Output of a DFT surrogate (not first-principles results)

- TlSe(211)/tetragonal HfO₂(100) interface: ML-r2SCAN+rVV10 with HSE06 band edges valence band lineup (TlSe measured from HfO₂) 2.83 eV
- P6322 BaAl2O4(0001) on Fm-3m K2Te(110), fit 2: ML-r2SCAN+rVV10 with HSE06 band edges valence band lineup (BaAl₂O₄ measured from K₂Te) -2.55 eV
- F-43m SiC(110) on P42/nmc HfO2(101), fit 2: ML-r2SCAN+rVV10 with HSE06 band edges valence band lineup (SiC measured from HfO₂) 2.40 eV
- CsCl(110)/trigonal SiO₂(101̄0) interface: ML-r2SCAN+rVV10 with HSE06 band edges valence band lineup (CsCl measured from SiO₂) 1.57 eV
- Lu₂O₃(110)/trigonal SiO₂(101̄1) interface, fit 2: ML-r2SCAN+rVV10 with HSE06 band edges valence band lineup (Lu₂O₃ measured from SiO₂) 1.50 eV
- F-43m NbFeSb(110) on F-43m ZnTe(110): ML-r2SCAN+rVV10 with HSE06 band edges valence band lineup (NbFeSb measured from ZnTe) 0.84 eV
- CdF₂(111)/ZrSiO₄(100) interface: ML-r2SCAN+rVV10 with HSE06 band edges valence band lineup (CdF₂ measured from ZrSiO₄) -1.06 eV
- Amm2 BaTiO3(010) on Pnma K2SO4(100), fit 3: ML-r2SCAN+rVV10 with HSE06 band edges valence band lineup (BaTiO₃ measured from K₂SO₄) 1.18 eV
- P21 HfZrO4(001) [ferroelectric hafnia (100)] on I-42d CdSnP2(110), fit 2: ML-r2SCAN+rVV10 with HSE06 band edges valence band lineup (HfZrO₄ measured from CdSnP₂) -3.14 eV
- RhF₃(011̄2)/Na₂S(111) interface: ML-r2SCAN+rVV10 with HSE06 band edges valence band lineup (RhF₃ measured from Na₂S) -1.03 eV
- R-3m Ba3P2O8(0001) on I-42d CuInSe2(101): ML-r2SCAN+rVV10 with HSE06 band edges valence band lineup (Ba₃P₂O₈ measured from CuInSe₂) -0.49 eV
- tetragonal HfO₂(001)/LuTaO₄(010) interface: ML-r2SCAN+rVV10 with HSE06 band edges valence band lineup (HfO₂ measured from LuTaO₄) 0.11 eV